Estimates, from a fitted model

Each compound, then its ML-estimated resistivity [μΩ cm]
Ge₃NiW: 73
HfFe: 17.3
Cd3NiN: 50.0
orthorhombic BaCrSi₄ (Pbam): 143
LaRhO2: 98
PrB₂Os₂C: 68
NbC₀.₉₄₄₇V₀.₀₁₉₃: 51
As₂Mn₂Mo₅Pt₁₀Ti₃: 139
TiPtSb: 198
Pt4N: 43.0
PrRu4Se12: 285
YCoPO: 138
GaRe: 42.1
Fe₃P₀.₄₈S₀.₅₂: 156
Pd₃F: 23.3
Mo3Sn7: 157
Ce₁₁Pd₄S₉: 211
DyNi2B2Sb0.04C0.96: 45.8
Ag₃Ni: 4.84
Ba2Nd(CuO2)4: 212
Ca₅MnSn₃: 165
Hf₂Ir₆Pb: 123
Cmmm Rh2AlB2: 53
EuTa₂P₂: 144
cubic GdNi₃C (Pm3̄m): 114
K(NiTe)₂: 206
LaZr₀.₀₅Ni₀.₉₅AsO: 1765
ScHf₄Li₅: 44.4
Tb₃Ga₃NiGe₂: 79
HoPt7Au3: 24.1
Co2ZnSn0.89Sb0.11: 28.2
Tm₂Zr₄S: 92